Surrogate-model predictions

formula	theory	remark	interfacial work of separation [J m-2]
fcc Au(100) on top of monoclinic HfTe3(001)	surrogate r²SCAN+rVV10	-	1.2
tetragonal ZnF2(100) on top of cubic antiperovskite Ca3PN(100)	surrogate r²SCAN+rVV10	-	2
cubic MgPd(110) on top of tetragonal Ta2Ni(211)	surrogate r²SCAN+rVV10	-	3.3
hexagonal Pm(0001) on top of cubic Li2AgSb(110)	surrogate r²SCAN+rVV10	this method failed a lab check: work of separation	1.7
orthorhombic Pd7Se4(100) on top of tetragonal HfO2(001)	surrogate r²SCAN+rVV10	this method failed a lab check: work of separation	0.9
perovskite Ti3AlN(111) on top of cubic PdCu3(111)	surrogate r²SCAN+rVV10	-	3.9
cubic BaNbO3(100) on top of marcasite-type NiSb2(101)	surrogate r²SCAN+rVV10	-	1.3
orthorhombic Cu2GeTe3(101) on top of B20 PdGa(111)	surrogate r²SCAN+rVV10	-	2
rhombohedral RbErS2(10-14) on top of rhombohedral BaSnF6(01-12)	surrogate r²SCAN+rVV10	-	0.7
cubic PtAl(110) on top of orthorhombic GeAsSe(001)	surrogate r²SCAN+rVV10	this method failed a lab check: work of separation	0.9
hexagonal TiB2(10-12) on top of cubic PbS(100)	surrogate r²SCAN+rVV10	this method failed a lab check: work of separation	2.5
interface between Ni(001) and Li3PO4(110)	surrogate r²SCAN+rVV10	this method failed a lab check: a work of adhesion's change between two substrates	0.7
orthorhombic SrZnO2(001) on top of hexagonal BaNiO3(10-10)	surrogate r²SCAN+rVV10	-	1.1
D03 Fe3Al(110) on top of monoclinic MgV2O6(001)	surrogate r²SCAN+rVV10	this method failed a lab check: work of separation	1.9
trigonal ZrTe2(0001) on top of MAX-phase Ti2GaN(0001)	surrogate r²SCAN+rVV10	-	2
Fm-3m InTe(111) on Pm-3m NbIr3(110)	surrogate r²SCAN+rVV10	-	2.8
monoclinic CoGe(001) on top of tetragonal MoSi2(001)	surrogate r²SCAN+rVV10	-	3.7
P4/nmm SnO(001) on Pnma Ba3GeO(010)	surrogate r²SCAN+rVV10	-	0.5
α-Ta(100) on top of cubic PdCu3(100)	surrogate r²SCAN+rVV10	-	4
R32 Ni3Se2(10-11) on Fm-3m PrN(100)	surrogate r²SCAN+rVV10	this method failed a lab check: work of separation	1.1
P21/m ZrS3(001) on P42/mnm MnO2(110)	surrogate r²SCAN+rVV10	-	0.4
P3112 V6C5(0001) on P6/mmm ZrB2(10-11)	surrogate r²SCAN+rVV10	-	4.2
fcc Cu(110) on top of tetragonal Pd4Se(001)	surrogate r²SCAN+rVV10	-	3.6
C2/m Nb6C5(11-1) on Pm-3m NbRh3(111)	surrogate r²SCAN+rVV10	-	3.8